Values estimated by a neural network for materials that may not exist.

Within ML-r²SCAN, CdHf4N3 (space group P63/mmc) is found to have a heat of formation of -1.45 eV per atom.
Hg₄BeSe₅ (space group I-4, No. 82) was studied in ML-r2SCAN+rVV10 (remark: without LO-TO splitting), where its highest phonon wavenumber at q = 0 (without LO–TO splitting) equals 452 cm⁻¹.
The (010) facet of Hf₆TeO₁₄ (space group P-1, No. 2) was studied in ML-r²SCAN, where its E_surf equals 0.98 J m-2.
ZrO₂(001) [P4₂/nmc] with a ZrIr₃(110) [Pm-3m] overlayer was studied in ML-r2SCAN+rVV10 (remark: this method failed a lab check), where its work of separation per unit area equals 2.21 J m-2.
KBiMgBr₆ (space group P312, No. 149) was studied in ML-r2SCAN+rVV10, where its compression modulus equals 17.0 GPa.
Within ML-HSE06 + spin-orbit coupling, the InₓGa₁₋ₓAs (x = 0.875)/In₀.₆₂₅Ga₀.₃₇₅As₀.₆₂₅Sb₀.₃₇₅ heterojunction, coherently strained to (001)-oriented Al₀.₆₈₇₅Ga₀.₃₁₂₅P (remark: this method failed a lab check) is found to have a barrier height for holes going from the first layer to the second layer of -0.47 eV.
Ge₂C₅ (space group Pna2₁, No. 33) was studied in ML-r²SCAN, where its static relative permittivity equals 14.8.
Within ML-r2SCAN with hybrid band edges, a Nb₀.₆Sc₀.₄O₂.₁/1L MoSe₂ stack (remark: a learned potential made the glass; this method failed a lab check) is found to have a ΔEc (barrier for electrons) of 0.54 eV.
Within ML-HSE, Ag₂BeHfSe₄ (space group I-4, No. 82) is found to have an estimated VBM–CBM gap of 2.54 eV.
LaSc₇Si₆O₂₄ (space group P4₂/m, No. 84) was studied in ML-r²SCAN, where its r2SCAN-calculated ε_inf equals 3.67.
Within ML-r²SCAN, glassy Si₀.₆₅Al₀.₂₅Mg₀.₁O₁.₇₇₅ (remark: a learned potential made the glass) is found to have an estimated electronic band gap taking tail states into account of 4.63 eV.
Within ML-r2SCAN+rVV10 with HSE06 band edges, ZnWO₄(010) with an Au(001) overlayer is found to have an Ec − EF at the interface of 1.16 eV.
Zn₁₆InAgAu₁₀ (space group P4mm, No. 99) was studied in ML-r²SCAN, where its estimated VBM–CBM gap equals 0.00 eV.
Within ML-r²SCAN, Al₂O₃ with a crystalline HfMoC₂ metal gate, with 7 O/nm² at the interface (remark: a learned potential made the glass; this method failed a lab check) is found to have an effective metal work function of 4.53 eV.
a Fe₃Si contact on CdSe(10-10) was studied in ML-r²SCAN, where its interfacial energy γ equals 1.99 J m-2.
amorphous Sb47Ge15Se38 was studied in ML-r2SCAN+rVV10 (remark: a learned potential made the glass), where its Young modulus equals 26.4 GPa.
the InAs/InₓAl₁₋ₓSb (x = 0.125) heterojunction, coherently strained to (001)-oriented InP was studied in ML-HSE06 + spin-orbit coupling (remark: this method failed a lab check), where its barrier height for holes going from the first layer to the second layer equals -0.42 eV.
Within ML-r2SCAN on a learned potential's paths, interstitial lead (Pbᵢ) diffusion in Pb₃Sn₂O₇ (space group I4/mmm, No. 139) (ion charge: 2, path: the easiest) is found to have an activation energy for migration of 0.41 eV.
Within ML-r²SCAN, the (011) facet of CaRuAu (space group Imma, No. 74) is found to have an Ead of H using r²SCAN of -0.81 eV.
Within ML-r²SCAN, a VP contact on c-BN(110) is found to have an interfacial energy γ of 3.91 J m-2.
Within ML-r2SCAN+rVV10, B-terminated NbB₂(0001) with a Zr(0001) overlayer (remark: this method failed a lab check) is found to have an interface separation energy of 5.90 J m-2.
Within ML-r2SCAN+rVV10, Ba₃In₂As₄ (space group P31c, No. 159) (at 300 K) is found to have a phonon thermal conductivity of the isotopically pure crystal of 1.34 W m⁻¹ K⁻¹.
BaO-terminated BaSnO₃(001) with a Cd(0001) overlayer was studied in ML-r2SCAN+rVV10 (remark: this method failed a lab check), where its interface separation energy equals 0.59 J m-2.
the β-(AlₓGa₁₋ₓ)₂O₃ (x = 0.25)/β-AlInₓGa₁₋ₓO₃ (x = 0.5) heterojunction, coherently strained to (010)-oriented β-AlGaO₃ was studied in an ML model of a dielectric-dependent hybrid + spin-orbit coupling (remark: this method failed a lab check), where its barrier height for holes going from the first layer to the second layer equals 0.05 eV.